* R-3m Al4C3(0001) on R-3m KNdS2(10-14): ML-r2SCAN+rVV10 (remark: this method failed a lab check) work of separation per unit area 0.6 J m⁻²
* cubic ThO2 (110) on a tetragonal CdZnTe2 (100) [zincblende (110)] substrate: ML-r2SCAN+rVV10 (remark: this method failed a lab check) work of separation per unit area 0.6 J m⁻²
* Fd-3m LaMg2(100) on F-43m GaSb(110), fit 2: ML-r2SCAN+rVV10 (remark: this method failed a lab check) work of separation per unit area 1.8 J m⁻²
* face-centered cubic Rh (111) on a cubic PbS (110) substrate: ML-r2SCAN+rVV10 (remark: this method failed a lab check) work of separation per unit area 1.9 J m⁻²
* Fm-3m ThSe(100) on Fm-3m CdF2(111): ML-r2SCAN+rVV10 (remark: this method failed a lab check) work of separation per unit area 1.7 J m⁻²
* orthorhombic Bi2O2S (011) on a cubic ZnGa2O4 (100) substrate, lattice match 2: ML-r2SCAN+rVV10 (remark: this method failed a lab check) work of separation per unit area 1.4 J m⁻²
* hexagonal Mg (0001) on a tetragonal Sm2O2Te (102) substrate: ML-r2SCAN+rVV10 (remark: this method failed a lab check) work of separation per unit area 0.7 J m⁻²
* Pm-3m KZnF3(100) on P21/m PbTi3O7(001): ML-r2SCAN+rVV10 (remark: this method failed a lab check) work of separation per unit area 1.3 J m⁻²
* hexagonal MoTe2 (0001) on an orthorhombic GeAsSe (001) substrate: ML-r2SCAN+rVV10 (remark: this method failed a lab check) work of separation per unit area 0.3 J m⁻²
* Pnma YCuS2(001) on Pbcn W2C(010): ML-r2SCAN+rVV10 (remark: this method failed a lab check) work of separation per unit area 2.2 J m⁻²
* Fm-3m ScN(100) on Pm-3m CuAu3(100), fit 3: ML-r2SCAN+rVV10 (remark: this method failed a lab check) work of separation per unit area 1.7 J m⁻²
* cubic BaZrO3 (100) on a cubic ZnGa2O4 (111) substrate, lattice match 3: ML-r2SCAN+rVV10 (remark: this method failed a lab check) work of separation per unit area 2.5 J m⁻²
* trigonal SnS2 (0001) on a cubic MgSe2 (100) substrate: ML-r2SCAN+rVV10 (remark: this method failed a lab check) work of separation per unit area 0.2 J m⁻²
* orthorhombic Ag2SeO4 (011) on an orthorhombic MoO3 (100) substrate: ML-r2SCAN+rVV10 (remark: this method failed a lab check) work of separation per unit area 0.4 J m⁻²
* trigonal CaMg2Bi2 (0001) on an orthorhombic Ag3Sn (001) substrate: ML-r2SCAN+rVV10 (remark: this method failed a lab check) work of separation per unit area 1.1 J m⁻²
* trigonal NiTe2 (0001) on a cubic Si (110) substrate, lattice match 2: ML-r2SCAN+rVV10 (remark: this method failed a lab check) work of separation per unit area 1.2 J m⁻²
* WC-type ZrTe (10-10) on a fcc Cu (111) substrate, lattice match 2: ML-r2SCAN+rVV10 (remark: this method failed a lab check) work of separation per unit area 1.3 J m⁻²
* monoclinic Sr2B2O5 (001) on a rhombohedral GaBO3 (10-11) substrate: ML-r2SCAN+rVV10 (remark: this method failed a lab check) work of separation per unit area 1.4 J m⁻²
* P-3m1 PtSe2(0001) on R-3m KPrS2(0001): ML-r2SCAN+rVV10 (remark: this method failed a lab check) work of separation per unit area 0.3 J m⁻²
* I41/amd Sn(110) on P21/c La2SiO5(010): ML-r2SCAN+rVV10 (remark: this method failed a lab check) work of separation per unit area 0.6 J m⁻²
* monoclinic Bi2Se3O10 (11-1) on a cubic HfO2 (111) substrate: ML-r2SCAN+rVV10 (remark: this method failed a lab check) work of separation per unit area 0.7 J m⁻²
* face-centered cubic Rh (110) on a cubic SrS (100) substrate: ML-r2SCAN+rVV10 (remark: this method failed a lab check) work of separation per unit area 1.6 J m⁻²
* Pmn21 Ag3PS4(010) on F-43m InAs(110): ML-r2SCAN+rVV10 (remark: this method failed a lab check) work of separation per unit area 0.5 J m⁻²
* monoclinic MoO2 (100) on a trigonal Sc2C (0001) substrate: ML-r2SCAN+rVV10 (remark: this method failed a lab check) work of separation per unit area 3.5 J m⁻²